Surrogate-model predictions

At the ML-r2SCAN+rVV10 level, an orthorhombic V3B4(001)/orthorhombic Na2PtO2(011) stack (remark: this method failed a lab check: work of separation) shows a separation work of 1.3 J m⁻². At the ML-r2SCAN+rVV10 level, an antifluorite Rh2P(110)/rhombohedral Sb2Te3(0001) stack (remark: this method failed a lab check: work of separation) shows a separation work of 1.2 J m⁻². According to ML-r2SCAN+rVV10, a hexagonal Ti(10-11)/cubic YIr2(110) stack has a separation work of 5.4 J m⁻². At the ML-r2SCAN+rVV10 level, P4/mmm CoPt(001) on Cmcm Sr2Ta2O7(010) (remark: this method failed a lab check: work of separation) shows a separation work of 1.1 J m⁻².